# Machine-learning estimates for real and hypothetical materials (not calculations)

Calculations on the SrGe/AlGaN₂(10-10) interface with ML-r²SCAN with HSE06 band edges (remark: this method failed a lab check) yield an electron barrier of 1.61 eV.
Calculations on the CoSi₂/AlGaN₂(000-1) interface with ML-r²SCAN with HSE06 band edges (remark: this method failed a lab check) yield an electron barrier of 0.74 eV.
Calculations on TiCu2Al on Si(001) with ML-r²SCAN with HSE06 band edges (remark: this method failed a lab check) yield an electron barrier of 0.28 eV.
Calculations on the Hf₄CuSi₄/6H-SiC(000-1) interface with ML-r²SCAN with HSE06 band edges (remark: this method failed a lab check) yield an electron barrier of 0.91 eV.